Predictions of a model fitted to DFT for materials that may not exist.

ML-r2SCAN predicts that CaLa₃Pd₈ [Pmmm] has an electron-phonon resistivity at 300 K of 24.0 micro-ohm cm.